Surrogate-model predictions

## cubic BaMoO$_3$(111) on cubic LiI(100)
ML-r²SCAN+rVV10 results
remark: this method failed a lab check: work of separation
work per unit area to separate the interface into two free surfaces: 0.54 J/m²

## cubic YB$_6$(111) on hexagonal Al$_5$C$_3$N(0001)
ML-r²SCAN+rVV10 results
remark: this method failed a lab check: work of separation
work per unit area to separate the interface into two free surfaces: 1.24 J/m²

## I41/amd Mg2NF(100) on P212121 GeF2(100)
ML-r²SCAN+rVV10 results
work per unit area to separate the interface into two free surfaces: 1.25 J/m²

## tetragonal Ta$_2$Se(001) on cubic LuS(100)
ML-r²SCAN+rVV10 results
work per unit area to separate the interface into two free surfaces: 0.8 J/m²

## tetragonal CuAu(110) on cubic PbSe(100)
ML-r²SCAN+rVV10 results
remark: this method failed a lab check: work of separation
work per unit area to separate the interface into two free surfaces: 1.15 J/m²

## Fm-3m ZrN(100) on I-43d Sc4C3(100)
ML-r²SCAN+rVV10 results
remark: this method failed a lab check: work of separation
work per unit area to separate the interface into two free surfaces: 2.7 J/m²

## cubic HfIr$_3$(110) on tetragonal AlGaAs$_2$(112) [zincblende (110)]
ML-r²SCAN+rVV10 results
remark: this method failed a lab check: work of separation
work per unit area to separate the interface into two free surfaces: 3.74 J/m²

## cubic Rh(111) on orthorhombic HfTe$_5$(010)
ML-r²SCAN+rVV10 results
work per unit area to separate the interface into two free surfaces: 1.37 J/m²

## orthorhombic Ag$_3$Sn(001) on orthorhombic Si$_2$N$_2$O(010)
ML-r²SCAN+rVV10 results
remark: this method failed a lab check: work of separation
work per unit area to separate the interface into two free surfaces: 1.28 J/m²

## hexagonal NbB$_2$(10-11) on tetragonal Bi$_2$O$_2$Te(103)
ML-r²SCAN+rVV10 results
remark: this method failed a lab check: work of separation
work per unit area to separate the interface into two free surfaces: 1.68 J/m²

## P63/mmc Lu(0001) on Pm-3m BaNbO3(100)
ML-r²SCAN+rVV10 results
work per unit area to separate the interface into two free surfaces: 2.49 J/m²

## cubic ScAuSn(110) on orthorhombic PrScO$_3$(001)
ML-r²SCAN+rVV10 results
work per unit area to separate the interface into two free surfaces: 1.72 J/m²

## tetragonal In(001) on tetragonal NbTe$_4$(110)
ML-r²SCAN+rVV10 results
work per unit area to separate the interface into two free surfaces: 0.65 J/m²

## cubic Co$_2$MnSi(111) on tetragonal CuGaSe$_2$(110)
ML-r²SCAN+rVV10 results
remark: this method failed a lab check: work of separation
work per unit area to separate the interface into two free surfaces: 2.12 J/m²

## CoAl(110) on Li2CO3(001) (zabuyelite structure)
ML-r²SCAN+rVV10 results
remark: this method failed a lab check: a work of adhesion's change between two substrates
reversible work per unit area to separate the interface into two free surfaces: 0.37 J/m²

## trigonal Ti$_3$O(0001) on cubic LiCl(100)
ML-r²SCAN+rVV10 results
remark: this method failed a lab check: work of separation
work per unit area to separate the interface into two free surfaces: 0.69 J/m²